Within ML-r²SCAN, monoclinic Ba$_2$GdGa$_2$O$_6$Cl in P2$_1$/m, monoclinic (at a temperature of 300 K) is found to have a lattice thermal conductivity in 100 nm grains of 1.37 W/(m K).